To the reader: each result here is what a machine-learned model estimates the named functional would give, not a calculation or measurement. Some random noise has been added.

Going by estimated r2SCAN, the solute segregation energy (energy with the dopant at its preferred interface site less that with it in the semiconductor) for interstitial Mo placed at the V5Si3-on-Ge(001) interface (remark: an idealized interface) should be -3.7 eV.
What does estimated r2SCAN give for the segregation energy (negative when the best interface site is more stable than a site inside the semiconductor) of one Ge atom in place of a host Si atom at the boundary between Si(001) and a film of amorphous Y2O3 (remark: an idealized interface; a learned potential made the glass)? about -0.2 eV.
In the estimated r2SCAN description of the Ge-on-Si substitution where Mo8P5 (relaxed from COD 1527600) meets Si(111) (remark: an idealized interface), the best-site segregation energy (interface minus semiconductor interior) is -0.1 eV.
Within estimated r2SCAN, the dopant segregation energy (best interface site relative to the semiconductor interior, negative if the interface is preferred) for the Co interstitial sitting between the Os film and the Si(001) surface (remark: an idealized interface) comes to -1.7 eV.
Within estimated r2SCAN, the best-site segregation energy (interface minus semiconductor interior) for the Ga_Si substitutional defect where Sr5Si3 meets SiGe(001) (remark: an idealized interface) comes to -0.8 eV.
Our estimated r2SCAN estimate of the dopant segregation energy (positive if the dopant prefers the semiconductor interior to every interface site) for interstitial Pt sitting between the Lu3Si5 film and the Ge(001) surface (remark: an idealized interface) is -3.26 eV.
Estimated r2SCAN puts the interfacial segregation energy (energy at the preferred interface site, taking the semiconductor interior as zero) for an interstitial Al atom at the Gd (hcp)/SiGe(001) interface (remark: an idealized interface) at -2.59 eV.
For the interfacial dopant segregation energy for substitutional Bi at the interface of YPd3 on Si(001) (remark: an idealized interface), the estimated r2SCAN value is -1.35 eV.
In the case of the Ge_Si substitutional defect at the boundary between Si(001) and a film of Yb (remark: an idealized interface), the segregation energy from estimated r2SCAN is -0.4 eV.
In this work, the segregation energy (negative when the best interface site is more stable than a site inside the semiconductor) for interstitial W at an interface site in the Ru2Si/Ge(111) stack (remark: an idealized interface) at the estimated r2SCAN level is -3.68 eV.
Here the segregation energy (dopant energy at the best interface site minus that inside the semiconductor) for a single Au interstitial at the junction of Cd and Si(110) (remark: an idealized interface) is given by estimated r2SCAN as -2.7 eV.
Our estimated r2SCAN estimate of the segregation energy (dopant energy at the best interface site minus that inside the semiconductor) for an extra N atom between lattice sites sitting between the TiPdGe film and the Si(001) surface (remark: an idealized interface) is -1.8 eV.
For reference, the estimated r2SCAN segregation energy (final minus initial energy as the dopant leaves the semiconductor interior for the best interface site) for the Cu_i defect at an interface site in the ZrN (rock salt)/Ge(001) stack (remark: an idealized interface) is about -1.5 eV.
The table lists the estimated r2SCAN minimum segregation energy (interface minus semiconductor interior, at the most favourable site) for Sb (arsenic type) on Si(110) with the Nb_i defect at the interface (remark: an idealized interface) as -0.8 eV.
Estimated r2SCAN predicts the dopant segregation energy (best interface site relative to the semiconductor interior, negative if the interface is preferred) for an extra Sc atom between lattice sites sitting between the Zr film and the Si(111) surface (remark: an idealized interface) to be -2.43 eV.
With exchange and correlation described by estimated r2SCAN, the segregation energy (negative when the best interface site is more stable than a site inside the semiconductor) for Pt at an interstitial site where Li meets Ge(001) (remark: an idealized interface) is -1.6 eV.
The estimated r2SCAN number for the segregation energy of HfRh (relaxed from COD 1522742) on Si(111) with the P_Si substitutional defect at the interface (remark: an idealized interface) is -0.9 eV.
Within estimated r2SCAN, the segregation energy (dopant energy at the best interface site minus that inside the semiconductor) for the Cu interstitial at the junction of Cu (fcc) and Si(001) (remark: an idealized interface) comes to about -1.55 eV.
